Predictions of a model fitted to DFT for possibly hypothetical materials (not simulated directly)

| crystal | symmetry | functional | result |
|---|---|---|---|
| PdS₂O₇ | Cmcm | ML-r2SCAN+rVV10 shifted to the HSE06 gap | refractive index n (λ → ∞) 1.76 |
| AlRh₂La₂ | Immm | ML-r2SCAN | ħω of the lowest plasmon 12.0 eV |
| BiCa | Fm-3m | ML-r2SCAN+rVV10 | imaginary part of the relative permittivity at 633 nm 1.5 |
| Ag₂Ca₂BaGe₂ | R-3m | ML-r2SCAN | volume-normalised absorption cross-section of a small spherical particle in water over 400–700 nm 13.5 μm²/μm³ |